Machine-learning estimates, not calculations

monoclinic HfO2 (P21/c), interstitial Mn next to interstitial N by surrogate HSE06 (remark: shallow levels aren't counted) => charge-state transition level (5+/6+) referenced to the VBM 1.05 eV
monoclinic ZrO2 (P21/c), La on Zr's site next to interstitial Cr by ML-HSE06 (remark: shallow levels aren't counted) => charge-state transition level (0/+) referenced to the VBM 2.93 eV
4H-carborundum, Au replacing Si complexed with Cl replacing C by ML-estimated HSE06 (remark: shallow levels aren't counted) => charge-state transition level (2−/−) referenced to the VBM 3.01 eV